Values estimated by a neural network:

InSrS₂ (P4/mmm, no. 123) was studied in ML-r2SCAN+rVV10, where its predicted band gap equals 0.0 eV.